ML estimates (not calculations).

## Au(111)/NaF(110) (rock salt type) stack
ML-r²SCAN+rVV10 with HSE06 band edges results
electron barrier: 4.63 eV

## Sc4MgO (space group P4/nmm)
ML-r2SCAN results
predicted band gap: 0.00 eV

## Y$_4$PdAg$_2$Ga (space group P2/m)
ML-r2SCAN results
bulk modulus: 75 GPa

## Sc$_2$Be$_2$FeSi$_2$O$_{10}$ (space group P2$_1$/c), T = 300 K
ML-r²SCAN+U results
isotopically pure lattice thermal conductivity: 8.0 W/(m K)